Rough figures, taken from calculations and perturbed at random.

The value we adopt for the approximate DFT-r2SCAN binding energy (positive if they attract) (O_i(-2) + O_i(0) → O_i–O_i(-2)) of a complex of oxygen at an interstitial site and oxygen at an interstitial site in 4H-SiC (P6₃mc, #186) is 1.25 eV.
Evaluating the segregation energy per defect for a Σ5(210) grain boundary in Ir with Cl for its roomy atom with approximate r2SCAN (Ansatz, on a learned potential's structure, grain ang: 14, mesh ang: 24, relaxed ang: 10) gives about -2.56 eV.
System: a bilayer with MoSeTe on top of BiClTe (remark: this method failed a lab check: barrier for holes); functional: approximate r2SCAN+rVV10 with HSE06 band edges; hole barrier from the lower sheet into the upper: -0.7 eV.
Estimated transition level above valence band (+2/+1) for Si on Zr's site next to Ta on Zr's site in monoclinic ZrO2 (P21/c) (approximate DFT-HSE06): 0.7 eV.
Question: For a complex of hydrogen at an interstitial site and a substitutional sulfur atom in alpha-Ge (remark: at or just beyond a band edge in HSE06), what is the transition level below conduction band (+1/-1) in approximate DFT-HSE06? Answer: 0.24 eV.
Approximate DFT-HSE06 metastable transition level below conduction band (-2/-3) for a complex of an oxygen vacancy and germanium at the lanthanum position in A-type La₂O₃: 0.89 eV.
The segregation energy (from the interior of AlAs) for Se in place of As at the interface of AlAs on GaAs(001) (1.56×10¹⁴ per cm²), according to approximate DFT-HSE06, is 0.1 eV.
